Output of a DFT surrogate (not simulated directly).

## orthorhombic Ca2CoGa in Amm2
ML-r2SCAN results
13 component of the elastic stiffness tensor in Voigt notation: 25 GPa

## tetragonal HfRh3Y2 in P4/mmm
ML-r2SCAN results
13 component of the elastic stiffness tensor in Voigt notation: 112 GPa

## monoclinic LiTbP4O12 in C2/c
ML-r2SCAN results
13 component of the elastic stiffness tensor in Voigt notation: 36 GPa

## orthorhombic Sc6Si2TeS3 in Fmm2
ML-r2SCAN results
13 component of the elastic stiffness tensor in Voigt notation: 54 GPa

## tetragonal Ti3GdP in I4/mcm
ML-r2SCAN+rVV10 results
13 component of the elastic stiffness tensor in Voigt notation: 71 GPa

## monoclinic Sn3Se4 in C2/m
ML-r2SCAN+rVV10 results
13 component of the elastic stiffness tensor in Voigt notation: 29 GPa

## orthorhombic SrCaAl3 in Cmcm
ML-r2SCAN results
13 component of the elastic stiffness tensor in Voigt notation: 25 GPa

## tetragonal Mg2Zr2GaNiAu2 in P-4m2
ML-r2SCAN results
13 component of the elastic stiffness tensor in Voigt notation: 105 GPa

## hexagonal K2HfCl6 in P-62m
ML-r2SCAN results
13 component of the elastic stiffness tensor in Voigt notation: 10 GPa

## triclinic Ti3Nb7Co3W13 in P1
ML-r2SCAN results
13 component of the elastic stiffness tensor in Voigt notation: 167 GPa

## monoclinic BaMo2SeO9 in P21
ML-r2SCAN results
13 component of the elastic stiffness tensor in Voigt notation: 31 GPa

## rhombohedral SrScPS in R3m
ML-r2SCAN+rVV10 results
13 component of the elastic stiffness tensor in Voigt notation: 43 GPa